Machine-learning estimates, not calculations

{"compound": "Bi4Se3(0001) (R-3m)/MoB(001) (I41/amd)", "method": "surrogate r2SCAN+rVV10", "work of separation [J/m²]": 1.25}
{"compound": "TbMg(110) (Pm-3m)/SrGa4O7(001) (C2/c)", "method": "surrogate r2SCAN+rVV10", "remark": "this method failed a lab check: work of separation", "work of separation [J/m²]": 2.54}
{"compound": "Au(100) (Fm-3m)/K3OI(100) (Pm-3m)", "method": "surrogate r2SCAN+rVV10", "remark": "this method failed a lab check: work of separation", "work of separation [J/m²]": 1.12}
{"compound": "Pm-3m BaMoO3(100) on Pnma Ca2Ge(001)", "method": "surrogate r2SCAN+rVV10", "remark": "this method failed a lab check: work of separation", "work of separation [J/m²]": 2.01}
{"compound": "Pm-3m SrHg(100) on Pm-3m CsCl(110)", "method": "surrogate r2SCAN+rVV10", "remark": "this method failed a lab check: work of separation", "work of separation [J/m²]": 0.34}
{"compound": "Pm-3m TiRe(110) on Immm Ti3B4(001)", "method": "surrogate r2SCAN+rVV10", "work of separation [J/m²]": 3.98}
{"compound": "I41/amd YSi2(103) on P63/mmc RhTe(10-10)", "method": "surrogate r2SCAN+rVV10", "work of separation [J/m²]": 1.43}
{"compound": "Li(100) (Im-3m)/PdGe(101) (Pnma)", "method": "surrogate r2SCAN+rVV10", "work of separation [J/m²]": 2.1}